Output of a DFT surrogate:

Al0.25In0.75As0.4375Sb0.5625/AlAs1−xSbx (x = 0.8125) heterojunction (substrate: InAs0.5P0.5(001)) by ML-HSE06 + SOC (remark: this method failed a lab check) -> electron barrier from the first layer into the second 0.55 eV
Al0.0625Ga0.9375As0.4375Sb0.5625/InxGa1−xP (x = 0.75) heterojunction (substrate: InP(001)) by ML-HSE06 + SOC (remark: this method failed a lab check) -> electron barrier from the first layer into the second -0.18 eV
InxGa1−xAs (x = 0.125)/ZnSe1−xTex (x = 0.0625) heterojunction (substrate: GaAs(001)) by ML-HSE06 + SOC (remark: this method failed a lab check) -> electron barrier from the first layer into the second 0.26 eV
Ge1−xSnx (x = 0.09375)/ZnxMg1−xS (x = 0.6875) heterojunction (substrate: In0.125Ga0.875As(001)) by ML-HSE06 + SOC (remark: this method failed a lab check) -> electron barrier from the first layer into the second 0.32 eV